Surrogate-model predictions

| compound | symmetry | system | theory | result |
|---|---|---|---|---|
| monoclinic ZrO2 | P21/c | nearest-neighbour pair of substitutional Sn on the Zr site and the Li interstitial | ML-HSE06 | Fermi-level-dependent binding energy at the host's own trapped hole's level 0.06 eV |
| β-Ga2O3 | - | Be at a site normally held by Ga and one Mo atom in place of a host Ga atom on neighbouring sites | ML-predicted HSE06 | energy released by the reaction Be_Ga(-1) + Mo_Ga(+3) → Be_Ga–Mo_Ga(+2) 1.4 eV |